Estimates, from a fitted model

For each compound: ML-estimated band gap energy [eV]; ML-estimated thermal conductivity λ [W/mK]; ML-estimated atomic volume Ω [Å³]
Ti3Sm2SrO10, 3.3 1.47 12.29
TlFe5S4.8Se3.2, 0.79 2.34 20.1
BaCs2SiO4 (Pmn21, orthorhombic), 5.4 0.92 20.3
Cs0.8K1.2RbYF6, 9.5 1.08 20.2
ZrAgRbSe3, 1.2 0.60 26.6
Ga0.33In0.67P, 1.7 15.2 23.6
Li2Sn1.99Mn0.01GeSe6, 1.5 1.18 25.2
Ag0.9Rb0.1CrO2, 2.5 3.19 12.01
Zn1.21Cd1.79P2, 0.9 2.13 20.6
MnNiO2, 3.3 9.9 9.95
P2S5 (phosphorus pentasulfide), 3.1 3.58 25.2
Fe1.57Al0.43O3, 2.2 8.3 10.07
Cu0.98Cl0.02TaN2, 1.6 8.9 12.45
Bi2Se2.66S0.34, 0.40 0.86 28.1
Cu3P0.98As0.02Se3S, 1.6 1.48 19.84
CoAg2O2, 1.0 13.9 12.34
K0.8Rb0.2SrPO4, 7.4 1.63 14.38
FeI1.6Cl0.4 (P-3m1, trigonal), 4.6 1.30 30.7
CsTi0.3W1.7O6 (Fd-3m, cubic), 3.3 1.36 15.50
ordered Mg0.75Hg0.25Se, 2.3 1.78 26.3
SnCl4 (tin tetrachloride), 4.6 1.25 31.7
Mg0.01Ba1.99NaAg3S5 (C2/m, monoclinic), 1.3 0.51 23.8
MnZn2O4, 2.0 3.31 10.51
Sr0.6Ba1.4Y6H4O13, 5.3 1.68 12.93